Estimates for ideal, clean interfaces

[ML-estimated r2SCAN+rVV10] Pb(001)/TiC(001) (rock salt type) stack (remark: this method has passed no lab check, and failed one on pairs that react): work of separation = 1.03 J m⁻²
[ML-estimated r2SCAN+rVV10] P4_132 Mo3Al2C(100) on top of Cmcm Hf3AlN(021): work of separation = 4.53 J m⁻²